Predictions of a model fitted to DFT for real and hypothetical materials (not first-principles results).

- PbCdS3 (2L): ML-r2SCAN+rVV10 (remark: this method failed a lab check) energy per unit area required to separate the layers 0.37 J/m2